Rough figures, taken from calculations and perturbed at random

With approximate HSE06, we obtain for migration of the La interstitial in θ-Al2O3 (+3 charge state) an E_mig along [0 1 0] of 1.46 eV. Calculations on Si-vacancy-assisted migration of Si-site P in 3C-SiC (neutral, unpaired electrons: 1) with approximate r²SCAN yield an Em (3D) of 4.77 eV.